Machine-learning estimates, not calculations

* MgB<sub>9</sub>N(0001) on SrSb<sub>2</sub>O<sub>6</sub>(11-20): ML-r²SCAN+rVV10 work of separation W<sub>sep</sub> 3.27 J/m²